Predictions of a model fitted to DFT

formula & theory & remark & work of separation [J/m²] \\
\hline
K$_3$P(10$\bar{1}$0)/Ag$_3$AsS$_4$(010) junction & ML-r2SCAN+rVV10 & this method failed a lab check & 0.80 \\
rhombohedral MoS$_2$(0001)/Cu$_2$HgSiS$_4$(010) junction & ML-r2SCAN+rVV10 & this method failed a lab check & 0.30 \\
I4/mmm La2BiO2(101) on P-4m2 InGaP2(112) [zincblende (110)] & ML-r2SCAN+rVV10 & this method failed a lab check & 0.90 \\
HoNiSb(110)/SrBiO$_3$(10$\bar{1}$) junction & ML-r2SCAN+rVV10 & this method failed a lab check & 2.98 \\
VB(010)/TaO$_2$(100) junction & ML-r2SCAN+rVV10 & this method failed a lab check & 3.32 \\
Ca(111)/Sb$_2$TeSe$_2$(0001) junction & ML-r2SCAN+rVV10 & this method failed a lab check & 1.89 \\
Ti$_4$O$_5$(001)/Ag(111) junction & ML-r2SCAN+rVV10 & this method failed a lab check & 1.44 \\
Ti$_5$Al$_2$C$_3$(0001)/Cu$_2$CdSiS$_4$(010) junction & ML-r2SCAN+rVV10 & this method failed a lab check & 2.74 \\
Te$_2$SO$_7$(110)/Rh(111) junction & ML-r2SCAN+rVV10 & this method failed a lab check & 1.07 \\
P4/nmm HfSiS(001) on P3121 Te(10-10) & ML-r2SCAN+rVV10 & this method failed a lab check & 0.28 \\
F-43m VFeSb(110) on C2/m Al2O3(100) & ML-r2SCAN+rVV10 & this method failed a lab check & 0.60 \\
AlSb(110)/CrSi$_2$(10$\bar{1}$0) junction & ML-r2SCAN+rVV10 & this method failed a lab check & 1.94 \\
CuAl(11$\bar{2}$)/Zn$_3$P$_2$(100) junction & ML-r2SCAN+rVV10 & this method failed a lab check & 1.72 \\
R-3 MnTiO3(0001) on Fm-3m ScB12(111) & ML-r2SCAN+rVV10 & this method failed a lab check & 1.62 \\
MgPSe$_3$(0001)/TaMoN(001) junction & ML-r2SCAN+rVV10 & this method failed a lab check & 0.85 \\
AlInAs$_2$(100) [zincblende (110)]/CuBr(110) junction & ML-r2SCAN+rVV10 & this method failed a lab check & 1.03 \\
SrO$_2$(001)/TiAlN$_2$(001) [rock salt (100)] junction & ML-r2SCAN+rVV10 & this method failed a lab check & 4.01 \\
R3m MoS2(0001) on P63mc AlN(0001)A, fit 3 & ML-r2SCAN+rVV10 & this method failed a lab check & 0.71 \\
LaBr$_3$(10$\bar{1}$0)/AgCoO$_2$(0001) junction & ML-r2SCAN+rVV10 & this method failed a lab check & 0.65 \\
Ca$_4$As$_2$O(001)/Ge(111) junction, lattice match 2 & ML-r2SCAN+rVV10 & this method failed a lab check & 1.07 \\
Ir$_3$Si$_4$(100)/CoGe$_2$(111) junction & ML-r2SCAN+rVV10 & this method failed a lab check & 2.79 \\
NdN(100)/InGaZnO$_4$(11$\bar{2}$0) junction & ML-r2SCAN+rVV10 & this method failed a lab check & 1.48 \\
ZrH$_2$(101)/RbAu(110) junction & ML-r2SCAN+rVV10 & this method failed a lab check & 0.86 \\
TiSi$_2$(010) [Cmcm]/Hf$_5$Si$_3$(10$\bar{1}$1) junction & ML-r2SCAN+rVV10 & this method failed a lab check & 3.75 \\
NbB(010)/TiN(100) junction, lattice match 2 & ML-r2SCAN+rVV10 & this method failed a lab check & 3.06 \\
Pt(111)/BaAu$_2$P$_4$(001) junction & ML-r2SCAN+rVV10 & this method failed a lab check & 2.89 \\
P21/m Ir4Si5(001) on Pm-3m BaSnO3(110), fit 2 & ML-r2SCAN+rVV10 & this method failed a lab check & 2.59 \\
ScPtSb(100)/SrCl$_2$(110) junction & ML-r2SCAN+rVV10 & this method failed a lab check & 0.64 \\
W$_2$C(111)/SnO$_2$(101) junction & ML-r2SCAN+rVV10 & this method failed a lab check & 3.44 \\
hexagonal BN(0001)/Na$_2$PtO$_2$(001) junction & ML-r2SCAN+rVV10 & this method failed a lab check & 0.40 \\
ThO$_2$(110)/Rb$_2$O(110) junction, lattice match 3 & ML-r2SCAN+rVV10 & this method failed a lab check & 1.55 \\
RhSi(111)/hexagonal MoS$_2$(0001) junction & ML-r2SCAN+rVV10 & this method failed a lab check & 1.08 \\